Surrogate-model predictions for known or invented materials (not calculations)

## YCu3Sc2S6 in R3
ML-HSE06 with spin-orbit coupling where it matters, over all directions results
electron band mass: 1.0 m_0

## Mo9S26 in Cm, no. 8
ML-r2SCAN meta-GGA results
electron band mass: 2.6 m_0

## Am2Sc4Sn2O11 in P-3
ML-HSE06 with spin-orbit coupling where it matters, over all directions results
electron band mass: 4 m_0

## Rb2Gd2Te3S in P3m1
ML-r2SCAN+rVV10 results
electron band mass: 0.6 m_0